Machine-learning estimates, not calculations

crystal & case & functional & migration barrier [eV] \\
\hline
zinc-blende gallium arsenide & palladium interstitial migration, +1 charge state & surrogate r2SCAN meta-GGA & 0.24 \\